| formula | space group | system | method | remark | IP [eV] |
|---|---|---|---|---|---|
| Tl3ScLa2Te6 | R-3m | (01-12) facet, from the bulk band edges | ML-hybrid DFT (HSE06) | - | 4.37 |
| NdRbF4 | R-3m | (0001) facet, from the bulk band edges | ML-hybrid DFT (HSE06) | 4f levels left out | 7.90 |